These calculated values have been blurred a little, so none is exact

Crystal & Case & Theory & Remark & Pair binding energy (Hf_Zr(0) + F_i(0) → Hf_Zr–F_i(0)) [eV] \\
\hline
monoclinic ZrO2 & substitutional Hf on the Zr sublattice paired with interstitial F & approximate HSE06 & Hf_Zr–F_i can rearrange into a lower defect; the host may rearrange around F_i(0); F_i can rearrange into a lower defect & -0.59 \\